Estimated by a model fitted to DFT

1. film of Mn5Si3-type Ti$_{5}$Si$_{3}$ (0001) on hexagonal Ti$_{3}$Se$_{4}$ (10$\bar{1}$0): ML-r2SCAN+rVV10 separation work 2.07 J/m2
2. Pm-3m ThRh3(100) on Fd-3m LuIr2(100): ML-r2SCAN+rVV10 separation work 4.46 J/m2
3. film of hexagonal Zr$_{3}$Al$_{3}$C$_{5}$ (0001) on hexagonal Be (0001): ML-r2SCAN+rVV10 separation work 2.47 J/m2
4. Fm-3m TiC(100) on Im-3m K(110): ML-r2SCAN+rVV10 separation work 0.79 J/m2
5. film of tetragonal CoPt (001) on MgCu2-type YPt$_{2}$ (110): ML-r2SCAN+rVV10 separation work 4.03 J/m2
6. film of W5Si3-type V$_{5}$Si$_{3}$ (100) on tetragonal Ti$_{2}$N (111): ML-r2SCAN+rVV10 separation work 4.16 J/m2
7. film of cubic CoSi (110) on post-perovskite CaPtO$_{3}$ (110): ML-r2SCAN+rVV10 (remark: this method failed a lab check: work of separation) separation work 3.3 J/m2
8. Y (0001)/wurtzite-structured BeO (10$\bar{1}$0) stack: ML-r2SCAN+rVV10 (remark: this method failed a lab check: a work of adhesion's change between two substrates) ideal work of separation (W$_{sep}$) 0.92 J/m2
9. film of hcp Er (0001) on β-Ta$_{2}$N (0001): ML-r2SCAN+rVV10 separation work 4.16 J/m2
10. film of tetragonal Nb$_{4}$O$_{5}$ (100) on rhombohedral RbSmSe$_{2}$ (10$\bar{1}$4): ML-r2SCAN+rVV10 (remark: this method failed a lab check: work of separation) separation work 1.53 J/m2
11. film of face-centered cubic Au (111) on tetragonal Hf$_{3}$Ge$_{2}$ (110): ML-r2SCAN+rVV10 separation work 3.59 J/m2
12. film of CaCu5-type YCo$_{5}$ (0001) on hexagonal Sr (0001): ML-r2SCAN+rVV10 separation work 2.44 J/m2
13. film of orthorhombic ZrSi (111) on trigonal PtSe$_{2}$ (0001): ML-r2SCAN+rVV10 separation work 1.06 J/m2
14. film of B1 TbTe (100) on D0a Cu$_{3}$Al (021): ML-r2SCAN+rVV10 separation work 1.54 J/m2
15. cubic Mo3Si(100)/cubic Tl2PtCl6(111): ML-r2SCAN+rVV10 (remark: this method failed a lab check: work of separation) separation work 1.69 J/m2
16. film of tetragonal TaRu (101) on tetragonal Hf$_{3}$Ge$_{2}$ (110): ML-r2SCAN+rVV10 separation work 4.24 J/m2